Neural-network predictions for real and hypothetical materials (not calculations)

| formula | symmetry | theory | result |
|---|---|---|---|
| Mo3O4 | I4_1/amd | ML-r2SCAN+U | maximum spin moment within an atomic sphere 1.39 Bohr magnetons |
| R3m MoS2(0001) on C2/m Gd3BiO3(001) | - | ML-r2SCAN+rVV10 | interface dipole potential step ΔV 2.26 eV |